Calculated results with some random noise added

Ga2O3 (C2/m), Sb migration by the interstitial mechanism, β-phase, charge +5
functional: approximate HSE
remark: r2SCAN's barrier changed by +0.42 eV from the smaller supercell to the larger, so it may not be converged in the cell's size; In r2SCAN a form with the displaced host atom further from the guest, or the host further rearranged, lies up to 0.7 eV below the lowest compact form; The r2SCAN search in 90 sites also met a path whose top is at only about 1.3 eV
migration energy (E_m) parallel to [0 0 1]: 1.92 eV

orthorhombic disilicon dinitride oxide, interstitial La diffusion, q = +3
functional: approximate HSE
migration energy (E_m) parallel to [0 0 1]: 1.79 eV

zinc-blende gallium antimonide, diffusion of Ga-site Si via Ga vacancies, q = -2
functional: approximate r²SCAN
3D migration barrier: 1.81 eV

Y2O3 (Ia-3), Ti migration by the interstitial mechanism, bixbyite, charge +2, unpaired electrons: 2
functional: approximate HSE
3D migration barrier: 1.82 eV

fcc platinum, diffusion of Pt-site Re via Pt vacancies
functional: approximate r²SCAN
3D migration barrier: 2.79 eV

zinc-blende ZnS, diffusion of Zn-site Sn via Zn vacancies, q = 0
functional: approximate HSE
3D migration barrier: 0.96 eV

zinc-blende gallium phosphide, interstitial Ru diffusion, q = 0, unpaired electrons: 2
functional: approximate HSE
3D migration barrier: 1.42 eV

wurtzite zinc oxide, interstitial Co diffusion, q = +2, unpaired electrons: 3
functional: approximate r²SCAN
E_m in the (0 0 1) plane: 0.84 eV